Machine-learning estimates, not calculations

crystal	method	work per unit area to separate the interface into two free surfaces [J m-2]
film of CuAl2 (110) on YPt3 (110)	ML-predicted r2SCAN+rVV10	4.87
film of Ta2N (10-10) on Nb3Si (100)	ML-predicted r2SCAN+rVV10	5.13